Within ML-DFT-r2SCAN, In3 Ir8 Pd1 Ti3 Zn3 (#123) is found to have a reflectance at a wavelength of 450 nm of 52.7 %.
Fe3 N1 Si1 (#221) was studied in ML-DFT-r2SCAN, where its reflectance at a wavelength of 450 nm equals 47.7 %.
La2Ir3PdAl4 (P-4m2) was studied in ML-DFT-r2SCAN, where its reflectance at a wavelength of 450 nm equals 52.2 %.
Within ML-DFT-r2SCAN, Co2 Ga1 Nb1 (#123) is found to have a reflectance at a wavelength of 450 nm of 53.0 %.
Within ML-DFT-r2SCAN, Al4 Ge5 Nb28 Pt22 Ru7 (#123) is found to have a reflectance at a wavelength of 450 nm of 55.5 %.
Within ML-DFT-r2SCAN, PtI4In (Cmmm) is found to have a reflectance at a wavelength of 450 nm of 24.1 %.
Cu1 Mg2 Pt3 (#164) was studied in ML-DFT-r2SCAN, where its reflectance at a wavelength of 450 nm equals 55.0 %.
Ag1 Ni6 Ru6 Ta10 Zn1 (#1) was studied in ML-DFT-r2SCAN, where its reflectance at a wavelength of 450 nm equals 54.3 %.
Within ML-DFT-r2SCAN, Ca1 Mn1 Ru1 (#74) is found to have a reflectance at a wavelength of 450 nm of 54.4 %.
Within ML-DFT-r2SCAN, Fe16 In4 Sc15 Zn5 (#123) is found to have a reflectance at a wavelength of 450 nm of 47.9 %.
Fe7 Ga2 La1 Si14 Tb4 (#87) was studied in ML-DFT-r2SCAN, where its reflectance at a wavelength of 450 nm equals 47.0 %.
Fe6 Rh1 Ti9 V3 Zn2 (#8) was studied in ML-DFT-r2SCAN, where its reflectance at a wavelength of 450 nm equals 53.0 %.